Machine-learning estimates, not calculations

compound	method	remark	work of separation W_sep [J m⁻²]
Cu (001) on a ruthenium diboride-type OsB2 (110) substrate	ML-r2SCAN+rVV10	this method has passed no lab check, and failed one on pairs that react	3.45
Im-3m K(110) on Pm-3m LuMg(110)	ML-r2SCAN+rVV10	-	0.71
Hf2Ge (112)/Ti2AlN (0001) stack	ML-r2SCAN+rVV10	-	3.9
TiB (001)/HfN (100) stack	ML-r2SCAN+rVV10	-	4.49
Ti3AlN (110)/ZnTe (100) stack	ML-r2SCAN+rVV10	this method failed a lab check: work of separation	2.49
LaGa2 (0001)/Po (100) stack	ML-r2SCAN+rVV10	-	2.01
Nb3Ge (110)/NiSi2 (110) stack	ML-r2SCAN+rVV10	-	4.01
V3Sn (110)/FePd (001) stack	ML-r2SCAN+rVV10	-	6.21
PdCoO2 (0001)/CaSc2O4 (001) stack	ML-r2SCAN+rVV10	this method failed a lab check: work of separation	2.04
Nb5Si3 (100)/Zr (10-10) stack	ML-r2SCAN+rVV10	-	3.93
P42/nmc Nb4O5(201) on P63/mmc TlInS2(0001)	ML-r2SCAN+rVV10	this method failed a lab check: work of separation	0.46
TiN (100)/Ir (111) stack	ML-r2SCAN+rVV10	-	2.87
P42/mnm MoO2(001) on Pa-3 MgTe2(100)	ML-r2SCAN+rVV10	this method failed a lab check: work of separation	0.8
Pmc21 ScAlN2(110) [wurtzite (10-10)] on F-43m BAs(110)	ML-r2SCAN+rVV10	-	2.51
RuGa2 (001)/TbN (100) stack	ML-r2SCAN+rVV10	-	1.75
WC (11-20)/NiMnSb (111) stack	ML-r2SCAN+rVV10	-	3.82
P6/mmm MgB2(10-11) on Pbcn Rh2S3(001)	ML-r2SCAN+rVV10	this method failed a lab check: work of separation	2.16
TmIn3 (110)/cubic La (111) stack	ML-r2SCAN+rVV10	-	2.18
Ca(111) on YAlO3(010) (orthorhombic perovskite structure)	ML-r2SCAN+rVV10	this method failed a lab check: a work of adhesion's change between two substrates	2.72
Mo2C (101)/AlB2-type YSi2 (10-10) stack	ML-r2SCAN+rVV10	-	3.37
I41md NbP(001) on Pmmn RuB2(001)	ML-r2SCAN+rVV10	-	4.17
R-3 CaSnF6(01-12) on R-3m RbHoSe2(10-14)	ML-r2SCAN+rVV10	-	0.5
SrMoO4 (001)/La3TaO7 (100) stack	ML-r2SCAN+rVV10	-	0.63
ScNiBi (110)/Ba2ZrO4 (001) stack	ML-r2SCAN+rVV10	-	1.24
Pm-3m TmAu(100) on P42/mnm IrO2(110)	ML-r2SCAN+rVV10	-	5.07
KF (100)/La3TaO7 (001) stack	ML-r2SCAN+rVV10	-	0.84
TiRe (111)/HoRh (110) stack	ML-r2SCAN+rVV10	-	3.65
V3B4 (112)/TaB2 (10-11) stack	ML-r2SCAN+rVV10	-	3.48
Cu6Sn5 (001)/GdGaO3 (100) stack	ML-r2SCAN+rVV10	this method failed a lab check: work of separation	0.95
TiIr3 (111)/Ba3Nb2O8 (0001) stack	ML-r2SCAN+rVV10	this method failed a lab check: work of separation	0.48
Pm-3m RuAl(100) on I-42d CdSnP2(110)	ML-r2SCAN+rVV10	this method failed a lab check: work of separation	4.23
P63/mmc MoTe2(0001) on F-43m YNiSb(110)	ML-r2SCAN+rVV10	-	0.82